Estimates, from a fitted model

# ML-estimated volume modulus [GPa]; ML-estimated formation enthalpy [eV/atom]
Ba0.5Sr0.5CO3 = 54, -2.5
K3Sc2Br9 = 15, -2.0
MnNiO2 = 160, -1.7
Mo3O = 270, -0.54
YVS4 = 58, -1.4
PtNiO2 = 220, -0.9
NaBGe3O8 = 80, -2.2
EuMgO3 = 150, -3.1